tetragonal TiAl3(101)/trigonal La2O2S(0001) junction; ML-r2SCAN+rVV10; minimum distance across the interface d_min: 1.83 Å
cubic TiTc(110)/tetragonal MgSb2O6(100) junction; ML-r2SCAN+rVV10; minimum distance across the interface d_min: 1.90 Å
cubic NaCl(100)/cubic Al(100) junction; ML-r2SCAN+rVV10; minimum distance across the interface d_min: 3.20 Å
cubic CdSe(110)/cubic MgSe(100) junction; ML-r2SCAN+rVV10; minimum distance across the interface d_min: 2.72 Å
rhombohedral RbHoO2(10-11)/orthorhombic BiGaO3(100) junction; ML-r2SCAN+rVV10; minimum distance across the interface d_min: 2.03 Å
monoclinic Ni3Sn4(100)/hexagonal Pd2Si(10-10) junction, coincidence cell 4; ML-r2SCAN+rVV10; minimum distance across the interface d_min: 2.28 Å
SiC(110) [F-43m]/tetragonal SnO2(100) junction; ML-r2SCAN+rVV10; minimum distance across the interface d_min: 1.58 Å
trigonal Sb2Te(0001)/orthorhombic Cu2ZnSiS4(010) junction; ML-r2SCAN+rVV10; minimum distance across the interface d_min: 2.92 Å
TiO2(101) [I41/amd]/trigonal Te(10-10) junction, coincidence cell 2; ML-r2SCAN+rVV10; minimum distance across the interface d_min: 2.88 Å
monoclinic MoTe2(001)/TiO2(110) [P42/mnm] junction; ML-r2SCAN+rVV10; minimum distance across the interface d_min: 3.11 Å
hexagonal Zr5Ge3(0001)/orthorhombic Sb2S3(100) junction; ML-r2SCAN+rVV10; minimum distance across the interface d_min: 2.46 Å
tetragonal PrSF(001)/cubic HgF2(110) junction; ML-r2SCAN+rVV10; minimum distance across the interface d_min: 2.25 Å
hexagonal MoTe2(0001)/rhombohedral Th3N4(0001) junction; ML-r2SCAN+rVV10; minimum distance across the interface d_min: 3.34 Å
trigonal Co2AlSi2(01-11)/trigonal Si3N4(10-10) junction; ML-r2SCAN+rVV10; minimum distance across the interface d_min: 1.73 Å
Fm-3m YSe(100) on I-42d CuGaTe2(110); ML-r2SCAN+rVV10; minimum distance across the interface d_min: 2.87 Å
Fm-3m BaF2(110) on Fd-3m C(110); ML-r2SCAN+rVV10; minimum distance across the interface d_min: 3.08 Å
Fm-3m CsF(100) on P4/nmm BiOCl(001); ML-r2SCAN+rVV10; minimum distance across the interface d_min: 3.50 Å
hexagonal Ta4AlC3(0001)/orthorhombic CaTi2O4(001) junction; ML-r2SCAN+rVV10; minimum distance across the interface d_min: 2.16 Å
Pm-3m ZrIr3(111) on I41/amd LuPO4(100); ML-r2SCAN+rVV10; minimum distance across the interface d_min: 2.18 Å
orthorhombic Ti9Se2(010)/tetragonal MnIr(101) junction; ML-r2SCAN+rVV10; minimum distance across the interface d_min: 2.44 Å
InSe(0001) [P-6m2]/cubic Lu2O3(110) junction; ML-r2SCAN+rVV10; minimum distance across the interface d_min: 2.98 Å
cubic Co2MnSn(100)/cubic MnS(100) junction; ML-r2SCAN+rVV10; minimum distance across the interface d_min: 2.28 Å
cubic SrMg(110)/tetragonal ThOTe(001) junction; ML-r2SCAN+rVV10; minimum distance across the interface d_min: 2.98 Å
Fm-3m RbBr(100) on R32 Ni3S2(10-11), fit 2; ML-r2SCAN+rVV10; minimum distance across the interface d_min: 2.55 Å